ML estimates for real and hypothetical materials (not simulated directly):

[ML-DFT (r2SCAN)] La4Ce4SbTe2N7(110) surface in C2/c, no. 15, from the bulk band edges: ionization potential = 3.30 eV